Estimates, from a fitted model

Reminder to self: ML-estimated smallest direct gap of Hg3Te2F2 = 2.46 electronvolts.

Sr2LaNbO6 (ML-estimated direct gap: 5.28 electron-volts)